Task: estimate the ML-GW (G0W0 from r²SCAN) result for H6C19N2O12 [Pbca, No. 61].
Answer: estimated bandgap energy 4.3 eV

Q: What does ML-DFT-HSE06 give for C24H30Sc2O18P6 [P-1, No. 2]?
A: The estimated bandgap energy is 4.6 eV.

Q: What does ML-DFT-HSE06 give for Y8Zr9N19 [P-6m2, No. 187]?
A: The estimated bandgap energy is 0.0 eV.

Q: What does ML-DFT-HSE06 give for SrTi(AlO3)2 [R-3, No. 148]?
A: The estimated bandgap energy is 5.3 eV.

Task: estimate the ML-DFT-HSE06 result for FrGaSnS4 [P2/c, No. 13].
Answer: estimated bandgap energy 2.8 eV

Q: What does ML-DFT-HSE06 give for Ba4Ca4Co8Ge7C [I4/mcm, No. 140]?
A: The estimated bandgap energy is 0.0 eV.

Task: estimate the ML-DFT-HSE06 result for YThO3I [P-3m1, No. 164].
Answer: estimated bandgap energy 3.5 eV

Task: estimate the ML model of an optimally tuned hybrid with spin-orbit coupling result for Cu4ZnO3 [C2].
Answer: estimated bandgap energy 1.8 eV

Q: What does ML-DFT-HSE06 give for Zr12Sn3VO32 [I-42m, No. 121]?
A: The estimated bandgap energy is 3.4 eV.

Task: estimate the ML-DFT-HSE06 result for CoTiWO6 [P42nm, No. 102].
Answer: estimated bandgap energy 2.8 eV

Q: What does ML-DFT-HSE06 give for Hf2Co2SbAs [I-42d, No. 122]?
A: The estimated bandgap energy is 1.6 eV.

Task: estimate the ML-DFT-HSE06 result for CaSO4 [Pmn21].
Answer: estimated bandgap energy 8.0 eV

Q: What does ML-DFT-HSE06 give for Y3AgSiS7 [P63]?
A: The estimated bandgap energy is 2.8 eV.

Q: What does ML-DFT-HSE06 give for CrTa3Se8 [P-6m2, No. 187]?
A: The estimated bandgap energy is 0.0 eV.

Task: estimate the ML-DFT-HSE06 result for Li2TaSbO6 [R3, No. 146].
Answer: estimated bandgap energy 5.1 eV

Task: estimate the ML-DFT-HSE06 result for Pb4SeS3 [P-1, No. 2].
Answer: estimated bandgap energy 1.2 eV

Q: What does ML-DFT-HSE06 give for CaNiO(AsO4) [Pban]?
A: The estimated bandgap energy is 1.8 eV.

Task: estimate the ML-DFT-HSE06 result for CdInF5 [C2/c].
Answer: estimated bandgap energy 5.6 eV

Task: estimate the ML-DFT-HSE06 result for Gd3SCl7 [P3m1, No. 156].
Answer: estimated bandgap energy 4.9 eV

Q: What does ML-DFT-HSE06 give for MoSi2N4 [P-6m2, No. 187]?
A: The estimated bandgap energy is 2.3 eV.

Q: What does ML-DFT-HSE06 give for Cs2(OH)F [P21/m]?
A: The estimated bandgap energy is 5.4 eV.

Q: What does ML-DFT-HSE06 give for Mg10V3O12(PO4)3F2 [P-6, No. 174]?
A: The estimated bandgap energy is 5.1 eV.

Q: What does ML-GW (G0W0 from r²SCAN) give for Sm3Sn3Sb4 [I-43d, No. 220] (remark: 4f levels left out)?
A: The estimated bandgap energy is 0.5 eV.

Task: estimate the ML-PBE0 result for BaLu(O2)2 [P-1, No. 2].
Answer: estimated bandgap energy 5.3 eV